Estimates for ideal, clean interfaces

Task: estimate the estimated r²SCAN+rVV10 result for Pm-3n Nb3Ge(100) on Im-3m Na(100).
Answer: ideal work of separation 1.3 J/m²

Q: What does estimated r²SCAN+rVV10 give for Mo(110) on RuO2(100) (rutile structure) (remark: this method has passed no lab check, and failed one on pairs that react)?
A: The ideal work of separation is 4.3 J/m².

Q: What does estimated r²SCAN+rVV10 give for HfSi2 (021) on top of Pt (111)?
A: The ideal work of separation is 4.6 J/m².

Task: estimate the estimated r²SCAN+rVV10 result for CaAg (010) on top of LaCuOSe (101) (remark: this method failed a lab check: work of separation).
Answer: ideal work of separation 1.4 J/m²

Task: estimate the estimated r²SCAN+rVV10 result for NdAlO3 (0001) on top of cubic HfO2 (111).
Answer: ideal work of separation 1.3 J/m²

Task: estimate the estimated r²SCAN+rVV10 result for LaZn (110) on top of Ta2N (10-10).
Answer: ideal work of separation 3.1 J/m²

Task: estimate the estimated r²SCAN+rVV10 result for AlGaAs2 (100) [zincblende (110)] on top of FeSe2 (101).
Answer: ideal work of separation 0.9 J/m²

Task: estimate the estimated r²SCAN+rVV10 result for Ca (001) deposited on B-terminated MgB2 (10−14) (aluminium diboride structure) (remark: this method has passed no lab check, and failed one on pairs that react).
Answer: ideal work of separation 1.9 J/m²

Task: estimate the estimated r²SCAN+rVV10 result for TaB (010) on top of Au (100).
Answer: ideal work of separation 3.9 J/m²

Q: What does estimated r²SCAN+rVV10 give for I4/mcm Ta2Si(101) on Fm-3m Au(110)?
A: The ideal work of separation is 3.4 J/m².

Task: estimate the estimated r²SCAN+rVV10 result for Bi (0001) on top of Ag (111).
Answer: ideal work of separation 1 J/m²

Task: estimate the estimated r²SCAN+rVV10 result for P63/mcm Hf5Si3(10-10) on P63/mmc WS2(0001) (remark: this method failed a lab check: work of separation).
Answer: ideal work of separation 1.8 J/m²

Q: What does estimated r²SCAN+rVV10 give for ErMg (110) on top of RuSi (110) (remark: this method failed a lab check: work of separation)?
A: The ideal work of separation is 3.4 J/m².

Q: What does estimated r²SCAN+rVV10 give for NiAl (110) deposited on YAlO3 (001) (orthorhombic perovskite structure) (remark: this method failed a lab check: a work of adhesion's change between two substrates)?
A: The ideal work of separation is 1.7 J/m².

Task: estimate the estimated r²SCAN+rVV10 result for Cd (0001) on top of tetragonal YSi2 (101).
Answer: ideal work of separation 1.2 J/m²

Q: What does estimated r²SCAN+rVV10 give for ZrS (001) on top of FeNi3 (111)?
A: The ideal work of separation is 1.9 J/m².

Task: estimate the estimated r²SCAN+rVV10 result for TbHg (110) on top of orthorhombic BiVO4 (010) (remark: this method failed a lab check: work of separation).
Answer: ideal work of separation 2.2 J/m²

Task: estimate the estimated r²SCAN+rVV10 result for Pd (110) on top of AgAlSe2 (101) (remark: this method failed a lab check: work of separation).
Answer: ideal work of separation 2.2 J/m²

Q: What does estimated r²SCAN+rVV10 give for ThNi2 (0001) on top of ZrB12 (111)?
A: The ideal work of separation is 5 J/m².

Q: What does estimated r²SCAN+rVV10 give for Fm-3m Al(100) on F-43m SiGe(110) (remark: this method failed a lab check: work of separation)?
A: The ideal work of separation is 2 J/m².

Q: What does estimated r²SCAN+rVV10 give for R32 Ni3S2(10-11) on Fm-3m YP(100)?
A: The ideal work of separation is 1.8 J/m².

Task: estimate the estimated r²SCAN+rVV10 result for Fd-3m LaPt2(110) on P-3m1 Rb2PtC2(10-10) (remark: this method failed a lab check: work of separation).
Answer: ideal work of separation 0.8 J/m²

Q: What does estimated r²SCAN+rVV10 give for Pt3Ge (112) on top of LaTaO4 (001) (remark: this method failed a lab check: work of separation)?
A: The ideal work of separation is 1.3 J/m².

Q: What does estimated r²SCAN+rVV10 give for ScPt (110) on top of MgAu (111)?
A: The ideal work of separation is 2 J/m².

Q: What does estimated r²SCAN+rVV10 give for SrCaGe (001) on top of TlAgTe (100)?
A: The ideal work of separation is 1.4 J/m².

Q: What does estimated r²SCAN+rVV10 give for P63/mmc Tc(0001) on Fd-3m Bi2Ir2O7(111)?
A: The ideal work of separation is 3.5 J/m².

Q: What does estimated r²SCAN+rVV10 give for ZnGa2Se4 (100) on top of ZnWO4 (010)?
A: The ideal work of separation is 0.2 J/m².

Task: estimate the estimated r²SCAN+rVV10 result for Pd (110) on top of Sb2Se3 (101) (remark: this method failed a lab check: work of separation).
Answer: ideal work of separation 2.4 J/m²

Q: What does estimated r²SCAN+rVV10 give for Ca (100) on top of Cu (110)?
A: The ideal work of separation is 2.3 J/m².

Q: What does estimated r²SCAN+rVV10 give for PtGe2 (010) on top of Cu3TaSe4 (100) (remark: this method failed a lab check: work of separation)?
A: The ideal work of separation is 0.8 J/m².

Q: What does estimated r²SCAN+rVV10 give for CoAl (100) on top of Mo3Al2C (100)?
A: The ideal work of separation is 5.6 J/m².

Q: What does estimated r²SCAN+rVV10 give for Ti3SiC2 (0001) on top of Mg3Sb2 (0001) (remark: this method failed a lab check: work of separation)?
A: The ideal work of separation is 2.4 J/m².